{"compound": "orthorhombic Au2S3", "space_group": "Imm2", "method": "ML-HSE06 hybrid DFT", "refractive index (RI)": 2.86}
{"compound": "orthorhombic In(SeO3)N", "space_group": "Pnma", "method": "ML-r2SCAN meta-GGA", "refractive index (RI)": 1.88}
{"compound": "orthorhombic Sr2PO4", "space_group": "Imma", "method": "ML-HSE06 hybrid DFT", "refractive index (RI)": 1.74}
{"compound": "BaZnSbTe4", "space_group": "P-1", "method": "ML-HSE06 hybrid DFT", "refractive index (RI)": 3.21}
{"compound": "orthorhombic InGe3SbSe3S5", "space_group": "Fdd2", "method": "ML-HSE06 hybrid DFT", "refractive index (RI)": 2.68}
{"compound": "triclinic BaV8O16", "space_group": "P-1", "method": "ML-HSE06 hybrid DFT", "refractive index (RI)": 2.47}
{"compound": "monoclinic CrCl3", "method": "ML-HSE06 hybrid DFT", "refractive index (RI)": 1.92}
{"compound": "PuSbI6", "space_group": "C2", "method": "ML-HSE06 hybrid DFT", "refractive index (RI)": 2.24}
{"compound": "triclinic LiCaLuI6", "space_group": "P1", "method": "ML-r2SCAN meta-GGA", "refractive index (RI)": 1.94}
{"compound": "Cs2Ni3S4", "space_group": "Fmmm", "method": "ML-HSE06 hybrid DFT", "refractive index (RI)": 2.28}
{"compound": "CdMn3(P2O7)2", "space_group": "P21/c", "method": "ML-HSE06 hybrid DFT", "refractive index (RI)": 1.70}
{"compound": "YGaN2", "space_group": "P212121", "method": "ML-r2SCAN, of the electrons alone, at long wavelengths", "refractive index (RI)": 2.53}